Estimated by a model fitted to DFT

Cmcm ZrSi2(001) on Pnma MoGe2(001) | surrogate r2SCAN+rVV10 | work per unit area to separate the interface into two free surfaces: 3.05 J/m²
I-42m V3S(110) on Pm-3m AuZn(111) | surrogate r2SCAN+rVV10 | work per unit area to separate the interface into two free surfaces: 2.31 J/m²